monolayer PtTe2 on TaC(100) by ML-r2SCAN+rVV10 with HSE06 band edges (remark: this method failed a lab check) => electron barrier 0.53 eV
monolayer HfSe2 on RhTe2 by ML-r2SCAN+rVV10 with HSE06 band edges (remark: this method failed a lab check) => electron barrier 0.33 eV
1L-SnS contacted by vanadium disulfide by ML-r2SCAN+rVV10 with HSE06 band edges (remark: this method failed a lab check) => electron barrier 1.83 eV
1L-WSSe (Se side down) contacted by gold(110) by ML-r2SCAN+rVV10 with HSE06 band edges (remark: this method failed a lab check) => electron barrier 0.90 eV
1L-SnSe2 contacted by graphite by ML-r2SCAN+rVV10 with HSE06 band edges (remark: this method failed a lab check) => electron barrier 0.19 eV
1L-MoSi2N4 contacted by Td-MoTe2 by ML-r2SCAN+rVV10 with HSE06 band edges (remark: this method failed a lab check) => electron barrier 1.03 eV
1L-MoS2 contacted by titanium diselenide by ML-r2SCAN+rVV10 with HSE06 band edges (remark: this method failed a lab check) => electron barrier 1.24 eV
monolayer BiOI on Sn(101) by ML-r2SCAN+rVV10 with HSE06 band edges (remark: this method failed a lab check) => electron barrier -0.37 eV
1L-SnSe2 contacted by palladium ditelluride by ML-r2SCAN+rVV10 with HSE06 band edges (remark: this method failed a lab check) => electron barrier 0.17 eV
1L-MoSSe (Se side down) contacted by tantalum carbide (100) by ML-r2SCAN+rVV10 with HSE06 band edges (remark: this method failed a lab check) => electron barrier 0.38 eV
1L-GaTe contacted by iridium ditelluride by ML-r2SCAN+rVV10 with HSE06 band edges (remark: this method failed a lab check) => electron barrier 1.06 eV
monolayer WSi2N4 on ZrC(100) by ML-r2SCAN+rVV10 with HSE06 band edges (remark: this method failed a lab check) => electron barrier 0.73 eV
1L-BiOCl contacted by lead(111) by ML-r2SCAN+rVV10 with HSE06 band edges (remark: this method failed a lab check) => electron barrier -0.34 eV
1L-MoSSe (Se side down) contacted by iron(110) by ML-r2SCAN+rVV10 with HSE06 band edges (remark: this method failed a lab check) => electron barrier 0.91 eV
1L-antimonene contacted by niobium nitride (100) by ML-r2SCAN+rVV10 with HSE06 band edges (remark: this method failed a lab check) => electron barrier 0.53 eV
monolayer arsenene on ZrN(100) by ML-r2SCAN+rVV10 with HSE06 band edges (remark: this method failed a lab check) => electron barrier 0.31 eV
1L-GeSe contacted by PdBi2 by ML-r2SCAN+rVV10 with HSE06 band edges (remark: this method failed a lab check) => electron barrier 0.73 eV
1L-PtS2 contacted by copper(111) by ML-r2SCAN+rVV10 with HSE06 band edges (remark: this method failed a lab check) => electron barrier 1.02 eV
monolayer α-In2Se3 (tetrahedral In down) on Fe(110) by ML-r2SCAN+rVV10 with HSE06 band edges (remark: this method failed a lab check) => electron barrier 0.36 eV
1L-PdSe2 contacted by hafnium nitride (100) by ML-r2SCAN+rVV10 with HSE06 band edges (remark: this method failed a lab check) => electron barrier 1.00 eV
1L-HfS2 contacted by nickel disilicide (111) by ML-r2SCAN+rVV10 with HSE06 band edges (remark: this method failed a lab check) => electron barrier 0.35 eV
1L-SnS2 contacted by palladium ditelluride by ML-r2SCAN+rVV10 with HSE06 band edges (remark: this method failed a lab check) => electron barrier 0.26 eV
1L-Bi2Te3 contacted by palladium(111) by ML-r2SCAN+rVV10 with HSE06 band edges (remark: this method failed a lab check) => electron barrier -0.41 eV
1L-BiOCl contacted by tantalum(100) by ML-r2SCAN+rVV10 with HSE06 band edges (remark: this method failed a lab check) => electron barrier -0.61 eV
1L-SnS2 contacted by vanadium diselenide by ML-r2SCAN+rVV10 with HSE06 band edges (remark: this method failed a lab check) => electron barrier 0.35 eV
1L-MoTe2 contacted by aluminum(100) by ML-r2SCAN+rVV10 with HSE06 band edges (remark: this method failed a lab check) => electron barrier 0.63 eV
1L-HfSe2 contacted by nickel disilicide (110) by ML-r2SCAN+rVV10 with HSE06 band edges (remark: this method failed a lab check) => electron barrier 0.30 eV
1L-BiOBr contacted by zirconium ditelluride by ML-r2SCAN+rVV10 with HSE06 band edges (remark: this method failed a lab check) => electron barrier 0.13 eV
1L-BiOBr contacted by tantalum(100) by ML-r2SCAN+rVV10 with HSE06 band edges (remark: this method failed a lab check) => electron barrier -0.75 eV
monolayer phosphorene on PdTe2 by ML-r2SCAN+rVV10 with HSE06 band edges (remark: this method failed a lab check) => electron barrier 0.79 eV
1L-SnO contacted by nickel(100) by ML-r2SCAN+rVV10 with HSE06 band edges (remark: this method failed a lab check) => electron barrier 1.87 eV
1L-ZrNCl contacted by cobalt(0001) by ML-r2SCAN+rVV10 with HSE06 band edges (remark: this method failed a lab check) => electron barrier 0.24 eV